Estimated by a model fitted to DFT

Formula & Symmetry & System & Theory & Remark & Result \\
\hline
rutile SnO$_2$ & P4$_2$/mnm & $\mathrm{Si_{Sn}}$-$\mathrm{Ta_{Sn}}$ pair & surrogate DFT-HSE06 & - & binding energy (positive if they attract) (Si_Sn(0) + Ta_Sn(+1) → Si_Sn–Ta_Sn(+1)) 0.21 eV \\
wurtzite GaN & P63mc & As on N's site next to interstitial Fe & ML-estimated DFT-HSE06 & shallow levels aren't counted & transition level below conduction band (+1/0) 0.53 eV \\
α-Al2O3 & R-3c & interstitial Cu next to interstitial H & ML-DFT-HSE06 & shallow levels aren't counted & transition level above valence band (0/-2) 7.71 eV \\
m-HfO$_2$ & - & $\mathrm{V_{Hf}}$-$\mathrm{V_{Hf}}$ pair & ML-estimated DFT-HSE06 & - & binding energy (positive if they attract) (v_Hf(-2) + v_Hf(-1) → v_Hf–v_Hf(-3)) 1.54 eV \\
cubic Y$_2$O$_3$ & Ia$\bar{3}$ & $\mathrm{Lu_{Y}}$-$\mathrm{Ta_{Y}}$ pair & estimated DFT-HSE06 & - & binding energy (positive if they attract) (between neutral defects) 0.13 eV \\
monoclinic Ga$_2$O$_3$ & - & $\mathrm{Be_{Ga}}$-$\mathrm{O_{i}}$ pair & estimated DFT-HSE06 & - & binding energy (positive if they attract) (Be_Ga(-1) + O_i(-2) → Be_Ga–O_i(-3)) -0.6 eV \\
Ge & Fd-3m & Co migration by the vacancy mechanism, diamond-cubic, on Ge's site, paired with a vacancy of Ge, charge +1 & ML-predicted DFT-HSE06 & - & migration barrier 1.15 eV \\
rutile GeO$_2$ & P4$_2$/mnm & $\mathrm{Nb_{Ge}}$-$\mathrm{V_{Ge}}$ pair & ML-DFT-HSE06 & - & binding energy (positive if they attract) (Nb_Ge(+1) + v_Ge(-1) → Nb_Ge–v_Ge(0)) 1.58 eV \\
diamond cubic Si & Fd$\bar{3}$m & $\mathrm{Se_{Si}}$-$\mathrm{Mn_{i}}$ pair & ML-predicted DFT-HSE06 & - & binding energy (positive if they attract) (Se_Si(+1) + Mn_i(+1) → Se_Si–Mn_i(+2)) 0.42 eV \\
bixbyite In$_2$O$_3$ & Ia$\bar{3}$ & $\mathrm{V_{In}}$-$\mathrm{Co_{i}}$ pair & ML-DFT-HSE06 & - & binding energy (positive if they attract) (between neutral defects) 4.15 eV \\
monoclinic ZrO$_2$ & - & $\mathrm{Mg_{Zr}}$-$\mathrm{P_{O}}$ pair & surrogate DFT-HSE06 & - & binding energy (positive if they attract) (Mg_Zr(-2) + P_O(+5) → Mg_Zr–P_O(+3)) 3.84 eV \\
hafnon (HfSiO$_4$) & - & $\mathrm{N_{O}}$-$\mathrm{Zr_{Hf}}$ pair & ML-estimated DFT-HSE06 & - & binding energy (positive if they attract) (N_O(+2) + Zr_Hf(0) → N_O–Zr_Hf(+2)) 0.11 eV \\
wurtzite AlN & P63mc & Sc on Al's site next to interstitial Ni & ML-estimated DFT-HSE06 & shallow levels aren't counted & transition level below conduction band (0/-1) 0.3 eV \\
HfZrO$_4$ & Pc & $\mathrm{Ga_{Zr}}$-$\mathrm{O_{i}}$ pair, ordered mixed crystal & ML-predicted DFT-HSE06 & shallow levels aren't counted & transition level above valence band (+2/+1) 0.68 eV \\
SiO2 & P3221 & B migration by the interstitial mechanism, α-quartz, charge 0 & ML-DFT-r2SCAN & - & migration barrier 2.08 eV \\
zinc-blende CdTe & - & $\mathrm{Zr_{i}}$ migration, triply positive & ML-estimated DFT-r2SCAN & - & migration barrier 1.29 eV \\